Machine-learning estimates, not calculations

wurtzite aluminum nitride, substitutional strontium impurity at the aluminum site complexed with a substitutional yttrium impurity at the aluminum site by estimated HSE06 → E_b for neutral pair from neutral constituents (energy cost of separating the pair) 0.05 eV
3C-SiC (space group F-43m), N on Si's site next to S on C's site by ML-estimated HSE06 → E_b for E_F at the VBM (energy cost of separating the pair) -0.65 eV
θ-aluminum oxide, substitutional barium impurity at the aluminum site complexed with an aluminum-site vacancy by ML-predicted HSE06 → E_b for Ba_Al′ + V_Al′′′ -> (Ba_Al–V_Al)′′′′ (energy cost of separating the pair) -0.43 eV
ferroelectric orthorhombic hafnia, fluorine interstitial complexed with the nickel interstitial by ML-estimated HSE06 → E_b for E_F at the CBM (energy cost of separating the pair) 0.3 eV
zinc-blende gallium(III) arsenide, substitutional calcium impurity at the gallium site complexed with a substitutional phosphorus impurity at the gallium site by ML-estimated HSE06 → E_b for Ca_Ga′ + P_Ga× -> (Ca_Ga–P_Ga)′ (energy cost of separating the pair) 0.31 eV
zinc-blende ZnS (space group F-43m, No. 216), substitutional aluminum impurity at the zinc site complexed with a substitutional fluorine impurity at the sulfur site by estimated HSE06 → E_b for Al_Zn• + F_S• -> (Al_Zn–F_S)•• (energy cost of separating the pair) -0.34 eV
CaF2 (space group Fm-3m), Nb on Ca's site next to interstitial Li by ML-HSE06 → E_b for Nb_Ca′ + Li_i′ -> (Nb_Ca–Li_i)′′ (energy cost of separating the pair) 1.31 eV
alpha-quartz SiO2 (space group P3221), Sn on Si's site next to Y on Si's site by surrogate HSE06 → E_b for Sn_Si× + Y_Si′ -> (Sn_Si–Y_Si)′ (energy cost of separating the pair) -0.08 eV
wurtzite gallium(III) nitride (space group P63mc, No. 186), substitutional yttrium impurity at the gallium site complexed with a nitrogen-site vacancy by ML-predicted HSE06 → E_b for Y_Ga× + V_N•• -> (Y_Ga–V_N)•• (energy cost of separating the pair) 0.56 eV
β-gallium(III) oxide (space group C2/m, No. 12), substitutional beryllium impurity at the gallium site complexed with the oxygen self-interstitial by ML-predicted HSE06 → E_b for neutral pair from neutral constituents (energy cost of separating the pair) 1.58 eV
beta-silicon nitride, substitutional gallium impurity at the silicon site complexed with a substitutional germanium impurity at the silicon site by surrogate HSE06 → E_b for neutral pair from neutral constituents (energy cost of separating the pair) -0.02 eV
monoclinic zirconium dioxide, substitutional titanium impurity at the zirconium site complexed with the vanadium interstitial by surrogate HSE06 → E_b for Ti_Zr′ + vanadium_i• -> (Ti_Zr–vanadium_i)× (energy cost of separating the pair) 0.84 eV
ordered Hf0.5Zr0.5O2 (space group Pc, No. 7), substitutional gallium impurity at the hafnium site complexed with a substitutional indium impurity at the zirconium site, an ordered alloy by ML-HSE06 → E_b for E_F at midgap (energy cost of separating the pair) -0.01 eV
silicon-I, substitutional lanthanum atom complexed with a substitutional phosphorus atom by ML-predicted HSE06 → E_b for neutral pair from neutral constituents (energy cost of separating the pair) 1.63 eV
cubic indium(III) phosphide (space group F-43m, No. 216), substitutional carbon impurity at the phosphorus site complexed with a substitutional gallium impurity at the phosphorus site by ML-predicted HSE06 → E_b for C_P′ + Ga_P•• -> (C_P–Ga_P)• (energy cost of separating the pair) 0.98 eV
IGZO (space group P2/m, No. 10), substitutional lithium impurity at the indium site complexed with a substitutional tin impurity at the indium site, an ordered alloy by ML-HSE06 → E_b for neutral pair from neutral constituents (energy cost of separating the pair) 2.74 eV